A fitted model's guesses (not calculations).

* PdFeSi2 (I-4m2): ML-r²SCAN estimated band gap 0.00 eV